# A fitted model's guesses for materials that may not exist (not first-principles results)

[ML-r2SCAN] YLuGe2 (space group P-4m2) (remark: without LO-TO splitting): highest phonon wavenumber at q = 0 (without LO–TO splitting) = 196 cm-1
[ML-r2SCAN] PdGeF6 (space group R-3) (remark: without LO-TO splitting): highest phonon wavenumber at q = 0 (without LO–TO splitting) = 635 cm-1
[ML-r2SCAN] NbTaNa2Si2N8 (space group P4mm, No. 99) (remark: without LO-TO splitting): highest phonon wavenumber at q = 0 (without LO–TO splitting) = 1346 cm-1
[ML-r2SCAN] Ga2Si4O11 (space group P1, No. 1) (remark: without LO-TO splitting): highest phonon wavenumber at q = 0 (without LO–TO splitting) = 1191 cm-1
[ML-r2SCAN] FeMoP (space group Pnma, No. 62) (remark: without LO-TO splitting): highest phonon wavenumber at q = 0 (without LO–TO splitting) = 452 cm-1
[ML-r2SCAN] Ga12ZnAs2Se13 (space group Cm, No. 8) (remark: without LO-TO splitting): highest phonon wavenumber at q = 0 (without LO–TO splitting) = 299 cm-1
[ML-r2SCAN] SnMgAs2 (space group Pna21, No. 33) (remark: without LO-TO splitting): highest phonon wavenumber at q = 0 (without LO–TO splitting) = 288 cm-1
[ML-r2SCAN+rVV10] TaSeI (space group P3m1, No. 156) (remark: without LO-TO splitting): highest phonon wavenumber at q = 0 (without LO–TO splitting) = 258 cm-1
[ML-r2SCAN+rVV10] ZnB2O4 (space group C2/c) (remark: without LO-TO splitting): highest phonon wavenumber at q = 0 (without LO–TO splitting) = 1153 cm-1
[ML-r2SCAN] Cs3Sc3V2Bi4O17 (space group Pccn) (remark: without LO-TO splitting): highest phonon wavenumber at q = 0 (without LO–TO splitting) = 923 cm-1
[ML-r2SCAN] Ta2AcCsO7 (space group P4/mmm, No. 123) (remark: without LO-TO splitting): highest phonon wavenumber at q = 0 (without LO–TO splitting) = 915 cm-1
[ML-r2SCAN+U] V2Rb4O7 (space group C2/m, No. 12) (remark: without LO-TO splitting): highest phonon wavenumber at q = 0 (without LO–TO splitting) = 937 cm-1